These calculated values have been blurred a little, so none is exact

Be on Ga's site next to interstitial F in wurtzite GaN (P63mc) was studied in approximate HSE06 (remark: Be_Ga–F_i can rearrange into a lower defect; F_i can rearrange into a lower defect), where its binding energy (positive if they attract) (between neutral defects) equals 2.31 eV.

Al on Si's site next to interstitial Fe in silicon was studied in approximate HSE06, where its binding energy (positive if they attract) (between neutral defects) equals 1.14 eV.

A Cl_O substitution next to the Al vacancy in α-Al2O3 was studied in approximate HSE06 (remark: Cl_O–v_Al(+3) can rearrange into a lower defect; Cl_O–v_Al can rearrange into a lower defect; v_Al(+3) can rearrange into a lower defect; the host may rearrange around v_Al(+3); v_Al can rearrange into a lower defect), where its complex binding energy with E_F at the valence band's top equals 2.45 eV.